Machine-learning estimates, not calculations

trigonal BaMg2P2(0001) with a cubic Nb3Ge(111) overlayer | ML-estimated r2SCAN+rVV10 (remark: this method failed a lab check: work of separation) | ideal work of separation: 2.38 J/m^2
orthorhombic CaSnO3(001) with a face-centered cubic Pd(110) overlayer | ML-estimated r2SCAN+rVV10 (remark: this method failed a lab check: work of separation) | ideal work of separation: 1.85 J/m^2
TaN(10-10) [P-6m2] with a tetragonal Ta2Si(101) overlayer | ML-estimated r2SCAN+rVV10 | ideal work of separation: 3.44 J/m^2
tetragonal Pd4S(100) with a rhombohedral NiS(11-20) overlayer | ML-estimated r2SCAN+rVV10 | ideal work of separation: 2.21 J/m^2
marcasite-type NiSb2(010) with a hexagonal YB2(10-11) overlayer | ML-estimated r2SCAN+rVV10 | ideal work of separation: 1.7 J/m^2
R-3m KPrO2(10-14) on R-3m BaTiF6(10-10) | ML-estimated r2SCAN+rVV10 | ideal work of separation: 0.65 J/m^2
cubic Na2Se(110) with a trigonal CaIr2P2(10-10) overlayer | ML-estimated r2SCAN+rVV10 | ideal work of separation: 0.94 J/m^2
anti-K2NiF4-type Ca4Bi2O(001) with an orthorhombic CrB(010) overlayer | ML-estimated r2SCAN+rVV10 (remark: this method failed a lab check: work of separation) | ideal work of separation: 1.59 J/m^2
interface between Pt(111) and ZnWO4(010) | ML-estimated r2SCAN+rVV10 (remark: this method failed a lab check: a work of adhesion's change between two substrates) | ideal work of separation: 0.82 J/m^2
cubic CaO(100) with a tetragonal Bi2OS2(001) overlayer | ML-estimated r2SCAN+rVV10 | ideal work of separation: 0.42 J/m^2
interface between AgMg(110) and MgB2(10−11) | ML-estimated r2SCAN+rVV10 (remark: this method has passed no lab check, and failed one on pairs that react) | ideal work of separation: 1.81 J/m^2
Pm-3m ScAl3(111) on P-3m1 Co2AlSi2(01-11) | ML-estimated r2SCAN+rVV10 | ideal work of separation: 2.6 J/m^2
CdI2-type PdTe2(0001) with a C49 ZrSi2(010) overlayer | ML-estimated r2SCAN+rVV10 | ideal work of separation: 2.42 J/m^2
tetragonal SrNb4O6(001) with an orthorhombic CuTe(001) overlayer | ML-estimated r2SCAN+rVV10 | ideal work of separation: 1.13 J/m^2
I4/mcm Ta2Si(101) on I-42m Ag2ZnSnS4(110) | ML-estimated r2SCAN+rVV10 (remark: this method failed a lab check: work of separation) | ideal work of separation: 2.51 J/m^2
inverse perovskite Ti3AlN(100) with a hexagonal Tm(10-10) overlayer | ML-estimated r2SCAN+rVV10 | ideal work of separation: 2.6 J/m^2
cubic Ag2MoO4(110) with a hexagonal Zn(0001) overlayer | ML-estimated r2SCAN+rVV10 (remark: this method failed a lab check: work of separation) | ideal work of separation: 1.14 J/m^2
tetragonal Ag2BaGeS4(001) with a bct In(001) overlayer | ML-estimated r2SCAN+rVV10 (remark: this method failed a lab check: work of separation) | ideal work of separation: 0.71 J/m^2
trigonal HfS2(0001) with a hexagonal Mo2GaC(10-12) overlayer | ML-estimated r2SCAN+rVV10 (remark: this method failed a lab check: work of separation) | ideal work of separation: 1.06 J/m^2
cubic NbC(100) with a Chevrel-phase Mo3Te4(10-11) overlayer | ML-estimated r2SCAN+rVV10 | ideal work of separation: 0.86 J/m^2
hexagonal Co(0001) with a NaCl-type TbAs(100) overlayer | ML-estimated r2SCAN+rVV10 | ideal work of separation: 2.43 J/m^2
tetragonal Ga2Te5(100) with a tetragonal Ba2HfS4(110) overlayer | ML-estimated r2SCAN+rVV10 | ideal work of separation: 0.34 J/m^2
P63/mmc LaSeF(10-12) on I-42d MgGeAs2(110) | ML-estimated r2SCAN+rVV10 | ideal work of separation: 0.87 J/m^2
Ccce AuSn4(001) on P4/mmm FeNi(101) | ML-estimated r2SCAN+rVV10 | ideal work of separation: 2.36 J/m^2
cubic CaSe(100) with a W5Si3-type V5Si3(100) overlayer | ML-estimated r2SCAN+rVV10 (remark: this method failed a lab check: work of separation) | ideal work of separation: 1.42 J/m^2
inverse perovskite Ti3AlN(111) with a hexagonal WC(10-10) overlayer | ML-estimated r2SCAN+rVV10 | ideal work of separation: 5.43 J/m^2
interface between K(110) and bixbyite-type In2O3(110) | ML-estimated r2SCAN+rVV10 (remark: this method failed a lab check: a work of adhesion's change between two substrates) | ideal work of separation: 1.26 J/m^2
orthorhombic YCrO3(001) with a cubic ZrRh3(110) overlayer | ML-estimated r2SCAN+rVV10 (remark: this method failed a lab check: work of separation) | ideal work of separation: 2.64 J/m^2
monoclinic Nb6C5(11-1) with a face-centered cubic Pd(111) overlayer | ML-estimated r2SCAN+rVV10 | ideal work of separation: 4.08 J/m^2
cubic Tl2PtCl6(110) with a WC-type ZrTe(10-10) overlayer | ML-estimated r2SCAN+rVV10 (remark: this method failed a lab check: work of separation) | ideal work of separation: 0.24 J/m^2
Pm-3n Nb3Sn(110) on F-43m CuCl(110) | ML-estimated r2SCAN+rVV10 (remark: this method failed a lab check: work of separation) | ideal work of separation: 2.44 J/m^2
C11b TaNi2(001) with a pyrite CuS2(100) overlayer | ML-estimated r2SCAN+rVV10 | ideal work of separation: 3.39 J/m^2